Formula; Symmetry; Theory; Remark; Result
triclinic K₂AgTaS₄; P-1, #2; ML-r2SCAN+rVV10; -; effective mass of electrons 2.9 m0
trigonal Ba₂Na; P-3m1, #164; ML-r2SCAN+rVV10; -; predicted E_gap 0.00 eV
Al (100) deposited on InGaZnO₄ (11-20); -; ML-r2SCAN+rVV10 with HSE06 band edges; this method failed a lab check; Schottky barrier Φ_n -0.23 eV
orthorhombic MoTeP; Pnma, #62; ML-r2SCAN; -; intrinsic resistivity at 300 K 90 uOhm cm